Properties predicted by machine learning for known or invented materials

formula, symmetry, system, method, remark, result
weberite-type Ca₂Sb₂O₇, -, "substitutional Te impurity at the Sb site, under the most favorable growth conditions for the defect", ML-r²SCAN with HSE06 band edges, further charges may be stable, formation energy with Fermi level in mid gap 0.03 eV
SrSn(PO₄)₂, C2/c, "substitutional Ga impurity at the Sn site, under the most favorable growth conditions for the defect", ML-r²SCAN with HSE06 band edges, further charges may be stable, formation energy with Fermi level in mid gap 0.05 eV
BiSc(TlO₃)₂, R-3, "substitutional In impurity at the Bi site, under the most favorable growth conditions for the defect", ML-r²SCAN with HSE06 band edges, further charges may be stable, formation energy with Fermi level in mid gap 0.29 eV
ordered CdTe₀.₂₅Se₀.₂₅S₀.₅, I-42m, "substitutional Fe impurity at the Cd site, under the most favorable growth conditions for the defect", ML-r²SCAN+rVV10 with HSE06 band edges, further charges may be stable, formation energy with Fermi level in mid gap 0.35 eV
TiO2, Pbcn, "interstitial H, in the growth that favours it most", ML-r²SCAN with HSE06 band edges, further charges may be stable, formation energy with Fermi level in mid gap -0.17 eV
ordered ZnSe₀.₇₅S₀.₂₅, R3m, "substitutional Li impurity at the Zn site, under the most favorable growth conditions for the defect", ML-r²SCAN with HSE06 band edges, further charges may be stable, formation energy with Fermi level in mid gap -0.21 eV
SiS2, P-3m1, F on S's site, "an ML model of the study of a defect (r²SCAN+rVV10, against HSE06's band edges)", further charges may be stable, "defect's formation energy in mid-gap, under the growth that favours it 0.48 eV"
BaTi2O5, Pnma, "Ti vacancy, in the growth that favours it most", ML-r²SCAN with HSE06 band edges, further charges may be stable, formation energy with Fermi level in mid gap 4.11 eV
K₂Ag₂SnS₄, P-1, "vacancy on the S sublattice, under the most favorable growth conditions for the defect", ML-r²SCAN+rVV10 with HSE06 band edges, further charges may be stable, formation energy with Fermi level in mid gap 1.10 eV
B₂SiO₅, Pnnm, interstitial O, "an ML model of the study of a defect (r²SCAN, against HSE06's band edges)", further charges may be stable, "defect's formation energy in mid-gap, under the growth that favours it 1.83 eV"
CuMgVO4, Cmcm, "Na on Mg's site, in the growth that favours it most", ML-r²SCAN with HSE06 band edges, further charges may be stable, formation energy with Fermi level in mid gap -0.02 eV
MgMo3S4, P-1, "As on S's site, in the growth that favours it most", ML-r²SCAN with HSE06 band edges, further charges may be stable, formation energy with Fermi level in mid gap 0.75 eV